Surrogate-model predictions

ML-estimated r2SCAN+rVV10 run on Pm-3m Ni3Si (110) deposited on Fd-3m MgCu2 (111) finished: work of separation = 3.72 J/m²
ML-estimated r2SCAN+rVV10 run on I4/mmm Pt2Si (112) deposited on Pnma Ca2SiO4 (100) (remark: this method failed a lab check: work of separation) finished: work of separation = 0.89 J/m²
ML-estimated r2SCAN+rVV10 run on P6/mmm NbAu2 (11-20) deposited on P6_3/mcm Hf5Ge3 (10-10) finished: work of separation = 4.28 J/m²
ML-estimated r2SCAN+rVV10 run on Pm-3m MgPd(110) on I41/amd CaCrO4(100) (remark: this method failed a lab check: work of separation) finished: work of separation = 1.18 J/m²
ML-estimated r2SCAN+rVV10 run on Pm-3n Nb3Ge (100) deposited on I4/mmm Ba4Sb2O (001) (remark: this method failed a lab check: work of separation) finished: work of separation = 1.85 J/m²
ML-estimated r2SCAN+rVV10 run on Sr (001)/MoN (0001) (remark: this method has passed no lab check, and failed one on pairs that react) finished: work of separation = 2.48 J/m²
ML-estimated r2SCAN+rVV10 run on P42/mnm RuO2(100) on I41/amd Sn(101) finished: work of separation = 1.69 J/m²
ML-estimated r2SCAN+rVV10 run on Na (110)/Si-terminated Mo3Si (110) (remark: this method has passed no lab check, and failed one on pairs that react) finished: work of separation = 1.45 J/m²
ML-estimated r2SCAN+rVV10 run on P6_3/mcm Y5Ge3 (10-10) deposited on Pnma YF3 (010) (remark: this method failed a lab check: work of separation) finished: work of separation = 1.16 J/m²
ML-estimated r2SCAN+rVV10 run on P4/mmm CoPt(100) on P63/mmc Cd(10-10) finished: work of separation = 2.81 J/m²
ML-estimated r2SCAN+rVV10 run on I4/mcm CoSn2 (110) deposited on Fm-3m ScB12 (111) finished: work of separation = 2.94 J/m²
ML-estimated r2SCAN+rVV10 run on Fd-3m LuIr2 (111) deposited on Fd-3m HfW2 (111) finished: work of separation = 6.76 J/m²